# Approximate values from a learned model for materials that may not exist

1. Ir3Ni8TiBa8 (Cm): ML-r2SCAN+rVV10 heat of formation -0.1 eV per atom